Surrogate-model predictions

- HfGe2(001)/LiTl(100) interface: ML-predicted r2SCAN+rVV10 work of separation W_sep 1.51 J m-2
- Pnma Cr3C2(001) on R-3m RbNdS2(0001): ML-predicted r2SCAN+rVV10 (remark: this method failed a lab check: work of separation) work of separation W_sep 0.37 J m-2
- AlInP2(112) [zincblende (110)]/LaTaO4(100) interface: ML-predicted r2SCAN+rVV10 work of separation W_sep 1.19 J m-2
- LaYO3(110)/CaH2(001) interface: ML-predicted r2SCAN+rVV10 work of separation W_sep 1.19 J m-2
- TiS3(001)/Ba3P14(010) interface: ML-predicted r2SCAN+rVV10 work of separation W_sep 0.24 J m-2
- TaB(010)/ZrOS(110) interface: ML-predicted r2SCAN+rVV10 (remark: this method failed a lab check: work of separation) work of separation W_sep 2.58 J m-2
- ZrB12(100)/ZrGe2(010) interface: ML-predicted r2SCAN+rVV10 work of separation W_sep 3.17 J m-2
- TiSi2(010) [Fddd]/Ca3BN3(110) interface: ML-predicted r2SCAN+rVV10 (remark: this method failed a lab check: work of separation) work of separation W_sep 1.75 J m-2